Estimated by a model fitted to DFT

Q: What does surrogate HSE06 give for a Sc$_{Mg}$-K$_{i}$ pair in rock salt magnesium oxide (remark: shallow levels aren't counted)?
A: The (0/+) thermodynamic transition level above the valence band edge is 6.17 eV.

Task: estimate the ML-HSE06 result for a Si$_{W}$-H$_{i}$ pair in 2H-tungsten diselenide (P6$_{3}$/mmc, No. 194) (remark: shallow levels aren't counted).
Answer: (-/0) thermodynamic transition level above the valence band edge 0.13 eV

Task: estimate the ML-predicted HSE06 result for a Na$_{Zn}$-W$_{Zn}$ pair in zinc blende ZnSe (F$\bar{4}$3m, No. 216) (remark: shallow levels aren't counted).
Answer: (-/0) thermodynamic transition level above the valence band edge 1.93 eV

Q: What does ML-estimated HSE06 give for a C$_{i}$-K$_{i}$ pair in rutile germania (P4$_{2}$/mnm, No. 136) (remark: shallow levels aren't counted)?
A: The (0/+) thermodynamic transition level above the valence band edge is 3.66 eV.

Q: What does ML-HSE06 give for a Cl$_{N}$-Sb$_{Al}$ pair in 2H-aluminum nitride (remark: shallow levels aren't counted)?
A: The (0/+) thermodynamic transition level above the valence band edge is 4.14 eV.

Task: estimate the ML-HSE06 result for Ba on Sc's site next to Si on Sc's site in cubic Sc2O3 (Ia-3) (remark: shallow levels aren't counted).
Answer: (0/+) thermodynamic transition level above the valence band edge 1.15 eV

Q: What does ML-predicted HSE06 give for an As$_{O}$-Ni$_{i}$ pair in monoclinic hafnia (P2$_{1}$/c, No. 14) (remark: shallow levels aren't counted)?
A: The (-/0) thermodynamic transition level above the valence band edge is 3.52 eV.

Q: What does surrogate HSE06 give for Cl on F's site next to interstitial F in CaF2 (Fm-3m) (remark: shallow levels aren't counted)?
A: The (-/0) thermodynamic transition level above the valence band edge is 2.9 eV.

Task: estimate the surrogate HSE06 result for an As$_{Si}$-Na$_{i}$ pair in 4H-silicon carbide (P6$_{3}$mc, No. 186) (remark: shallow levels aren't counted).
Answer: (0/2+) thermodynamic transition level above the valence band edge 2.74 eV

Task: estimate the estimated HSE06 result for a B$_{Si}$-Na$_{Si}$ pair in Si$_{2}$N$_{2}$O (disilicon dinitride oxide) (Cmc2$_{1}$, No. 36) (remark: shallow levels aren't counted).
Answer: (4-/3-) thermodynamic transition level above the valence band edge 4.15 eV

Q: What does surrogate HSE06 give for a S$_{O}$-Co$_{i}$ pair in cubic yttria (Ia$\bar{3}$, No. 206) (remark: shallow levels aren't counted)?
A: The (-/0) thermodynamic transition level above the valence band edge is 5.06 eV.

Q: What does estimated HSE06 give for a Ga$_{W}$-Ti$_{W}$ pair in 2H-tungsten disulfide (remark: shallow levels aren't counted)?
A: The (3-/2-) thermodynamic transition level above the valence band edge is 0.96 eV.

Q: What does ML-predicted HSE06 give for Ga on O's site next to interstitial Na in α-quartz SiO2 (P3221) (remark: shallow levels aren't counted)?
A: The (2+/3+) thermodynamic transition level above the valence band edge is 1.37 eV.

Task: estimate the surrogate HSE06 result for a Si$_{Al}$-Zn$_{Al}$ pair in rhombohedral LAO (R$\bar{3}$c, No. 167) (remark: shallow levels aren't counted).
Answer: (+/2+) thermodynamic transition level above the valence band edge 0.3 eV

Q: What does ML-HSE06 give for a Na$_{Si}$-N$_{i}$ pair in silicon-I (remark: shallow levels aren't counted)?
A: The (-/0) thermodynamic transition level above the valence band edge is 0.92 eV.

Task: estimate the ML-HSE06 result for a Sb$_{Mo}$-Sc$_{Mo}$ pair in molybdenite (molybdenum disulphide) (P6$_{3}$/mmc, No. 194) (remark: shallow levels aren't counted).
Answer: (3-/2-) thermodynamic transition level above the valence band edge 0.96 eV